Surrogate-model predictions

4H-SiC, F at an interstitial site with N at an interstitial site as its nearest neighbour | ML-predicted HSE06 | energy lowering upon pairing, F_i(+1) + N_i(+1) → F_i–N_i(+2) 1.7 eV
m-HfO2, nearest-neighbour pair of a vacancy on the O sublattice and one N atom in place of a host O atom | surrogate HSE06 (remark: shallow levels aren't counted) | location of ε(-1/-2) above the valence band edge 5.57 eV
alpha-Al2O3 [R-3c], S-on-O substitution directly beside substitutional Hf on the Al site | estimated HSE06 | binding energy (positive if they attract) (Fermi level at mid-gap) 0.09 eV